# Predictions of a model fitted to DFT for known or invented materials (not first-principles results)

formula	symmetry	system	theory	remark	result
bilayer CrCuSb<sub>2</sub>Se<sub>6</sub>	-	-	ML-r2SCAN+rVV10	this method failed a lab check	work of separation 0.345 J/m²
SrGa<sub>4</sub>SiS<sub>9</sub>	#10	300 K	ML-r2SCAN+rVV10	-	isotopically pure lattice thermal conductivity 1.20 W/(m K)
YLaGe<sub>3</sub>	#63	(101) slab	ML-r2SCAN	-	surface energy 0.75 J/m²
CuMg<sub>2</sub>GaSe<sub>4</sub>	#121	Mg-site Ru (Ru<sub>Mg</sub>)	ML-HSE06	further charges may be stable	transition level above valence band (+1/0) 0.67 eV
Cr<sub>3</sub>Ga on AlN (10-10)	-	-	ML-r2SCAN with HSE06 band edges	this method failed a lab check	electron barrier 2.69 eV
GeO<sub>2</sub>	#14	neutral Ge vacancy (V<sub>Ge</sub>), Ge-rich regime	ML-r2SCAN	-	defect formation energy 11.01 eV
NdS<sub>2</sub> (100)/CaF<sub>2</sub> (110) heterostructure	-	-	ML-r2SCAN+rVV10 with HSE06 band edges	4f levels left out	valence offset (film less substrate) 4.60 eV
amorphous Hf49Al46La5 oxide	-	-	ML-r2SCAN with HSE06's shift	a learned potential made the glass; this method failed a lab check	predicted Tauc gap 5.77 eV
In<sub>22.8</sub>Ga<sub>8.8</sub>Al<sub>8.4</sub>O<sub>60</sub> glass	-	-	ML-r2SCAN+rVV10	a learned potential made the glass	density 5.86 g/cm³
Bi	R-3m	dilute Ag solute	ML-r2SCAN+rVV10	-	heat of solution from its element 1.09 eV
SrF<sub>2</sub> (110)/CdSiAs<sub>2</sub> (101) heterostructure	-	-	ML-r2SCAN+rVV10 with HSE06 band edges	-	valence offset (film less substrate) -4.71 eV
MnSnO<sub>4</sub>	#65	-	ML-r2SCAN	-	static permittivity 16.5
LaBiF6	Amm2	-	ML-r2SCAN	without LO-TO splitting	top optical phonon 438 cm⁻¹
Li<sub>2</sub>Co<sub>2</sub>Ge<sub>2</sub>O<sub>7</sub>	#40	-	ML-r2SCAN+U	-	predicted band gap 2.71 eV
TiCu<sub>4</sub>Al	#65	-	ML-r2SCAN	-	energy of formation -0.20 eV per atom
C22H19NbOSe	Cc	-	ML-HSE06	-	predicted band gap 3.05 eV